Rough figures, taken from calculations and perturbed at random

| Formula | Space group | System | Functional | Remark | Result |
|---|---|---|---|---|---|
| o-HfO2 | Pca21 | Y on the Hf sublattice next to C at a site normally held by O | approximate HSE06 | the host may rearrange around C_O–Y_Hf(+3) | transition level above valence band (+3/+1) 2.5 eV |
| rhombohedral YOF | - | vacancy-mediated Be_Y (V_Y partner) in charge state -4 | approximate r2SCAN | The guest and the vacancy have formal charges of one sign, so they may repel, and be kept together only by the definition; The lowest form's or the saddle's largest moves, in the smaller cell and then in HSE06, add up to over 0.8 Å, so HSE06's value is less sure | migration barrier (within the (0 0 1) plane) 2.7 eV |
| HfZrO4 | Pc | 1NN complex of Ti occupying one Hf site with N on the O sublattice, an ordered alloy | approximate HSE06 | the host may rearrange around N_O–Ti_Hf(+5); the host may rearrange around N_O(+7); N_O(+7) may not be converged; the host may rearrange around Ti_Hf(+2) | binding energy (positive if they attract) (Fermi level at the host's own trapped hole's level) 1.03 eV |
| monoclinic ZrO2 | - | La on the Zr sublattice adjacent to N substituting for O | approximate HSE06 | the host may rearrange around La_Zr–N_O(+5); La_Zr–N_O(+5) may not be converged | binding energy of the complex formed via La_Zr(0) + N_O(+5) → La_Zr–N_O(+5) 1.75 eV |
| SiGe, ordered as zinc blende (the real alloy is random) | - | P at a site normally held by Ge in the first coordination shell of Ga at a site normally held by Si | approximate HSE06 | - | fixed-charge binding energy (q = 0) 0.74 eV |
| Cu | Fm-3m | In migration by the vacancy mechanism, fcc, on Cu's site, paired with a vacancy of Cu | approximate r2SCAN | - | diffusion barrier (in all three dimensions) 0.9 eV |
| alpha-Al2O3 | R-3c | La on Al's site next to Si on Al's site | approximate HSE06 | - | energy lowering upon pairing, La_Al(0) + Si_Al(+1) → La_Al–Si_Al(+1) 0.56 eV |
| tetragonal SrTiO3 | - | Mg-on-Ti substitution as a nearest neighbour of one Nb atom in place of a host Ti atom | approximate HSE06 | sensitive to the host's soft mode; the perfect host can distort, which the reference lacks | stabilization energy of the pair in Mg_Ti(-2) + Nb_Ti(+1) → Mg_Ti–Nb_Ti(-1) -0.3 eV |